Estimated by a model fitted to DFT

estimated DFT (r2SCAN) predicts that C migration by the vacancy mechanism in Al2O3 (C2/m) (θ-phase, on Al's site, paired with a vacancy of Al, charge -2) has a migration barrier of 3.49 eV.
surrogate hybrid DFT (HSE06) gives a Ni–Ga defect pair (Ni<sub>i</sub>–Ga<sub>Si</sub>) in N<sub>2</sub>OSi<sub>2</sub> (No. 36) (remark: shallow levels aren't counted) a charge-state transition level (−/3−) under the CBM of 0.07 eV.